amorphous Mn66Si28Ca6 oxide by ML-r2SCAN with HSE06's shift (remark: a learned potential made the glass; this method failed a lab check) => predicted Tauc gap 3.8 eV
francium tin antimonide (FrSnSb) [P6<sub>3</sub>mc], Sb vacancy by ML-DD-RSH-CAM (remark: further charges may be stable) => acceptor ionization energy (-/0) 0.3 eV
Rh<sub>3</sub>PtIn<sub>4</sub> intermetallic [I4/mmm] by ML-r2SCAN => predicted band-gap energy 0.0 eV
Pd<sub>2</sub>Rh<sub>3</sub> intermetallic [P-3m1], interstitial Rh (Rh<sub>i</sub>) diffusion, path: the easiest by ML-r2SCAN on a learned potential's paths => migration energy ΔE<sub>m</sub> 0.6 eV
ordered Hg<sub>0.5</sub>Cd<sub>0.5</sub>Te [P3m1], interstitial Cu by ML-HSE06 (remark: further charges may be stable) => transition level ε(0/+) measured from the VBM 0.6 eV
lanthanum osmium oxide (La<sub>3</sub>OsO<sub>8</sub>) [P-1] by ML-HSE06+D3 => predicted band-gap energy 1.5 eV
amorphous SiO2/HfO2 with an oxide layer of 75% Ce and 25% Sc by ML-r2SCAN (remark: a learned potential made the glass; this method failed a lab check; the HfO2 is largely crystalline) => threshold voltage shift ΔV<sub>th</sub> -0.44 V
melt-quenched amorphous Ge<sub>4</sub>As<sub>9</sub>Sb<sub>13</sub>S<sub>74</sub> (at.%) by ML-r2SCAN+rVV10 (remark: a learned potential made the glass) => Young's modulus of elasticity 14 GPa